Machine-learning estimates, not calculations

[ML-estimated HSE06] quartz (SiO2) [P3221, trigonal], copper-germanium pair (Cu_i–Ge_Si) (remark: shallow levels aren't counted): (+1/+2) double donor level above the valence band = 1.32 eV
[ML-predicted HSE06] AlN, phosphorus-arsenic pair (P_N–As_N) (remark: shallow levels aren't counted): (0/+1) donor level above the valence band = 1.8 eV
[ML-HSE06] o-HfO2 [Pca21, orthorhombic], sulfur-indium pair (S_O–In_Hf) (remark: shallow levels aren't counted): (+3/+5) transition level above the valence band = 1.13 eV
[surrogate HSE06] sapphire (Al2O3), copper-chlorine pair (Cu_i–Cl_O) (remark: shallow levels aren't counted): (+3/+4) transition level above the valence band = 0.51 eV
[surrogate HSE06] monoclinic ZrO2 [P21/c], W on Zr's site next to interstitial Na (remark: shallow levels aren't counted): (-2/-1) double acceptor level above the valence band = 5.19 eV
[surrogate HSE06] 4H-SiC, magnesium-silver pair (Mg_Si–Ag_Si) (remark: shallow levels aren't counted): (-3/-2) triple acceptor level above the valence band = 1.79 eV
[ML-estimated HSE06] β-Ga2O3 [C2/m], As on O's site next to Li on Ga's site (remark: shallow levels aren't counted): (+1/+3) transition level above the valence band = 2.38 eV